Estimates for ideal, clean interfaces

When Al (100) (Fm-3m)/PtIn₂ (111) (Fm-3m) is calculated with ML-predicted r²SCAN+rVV10, the ideal work of separation (W_sep) is 1.45 J/m2. We ran ML-predicted r²SCAN+rVV10 on P42/mnm ZnF2(100) on R-3m Ba3V2O8(01-12) and found that its ideal work of separation (W_sep) is 1.27 J/m2. When TaBO₄ (110) (I4₁/amd)/ZnO₂H₂ (001) (P2₁2₁2₁) is calculated with ML-predicted r²SCAN+rVV10, the ideal work of separation (W_sep) is 1.2 J/m2. We ran ML-predicted r²SCAN+rVV10 on LaS (100) (Fm-3m)/MgB₂ (10-10) (P6/mmm) and found that its ideal work of separation (W_sep) is 2.1 J/m2.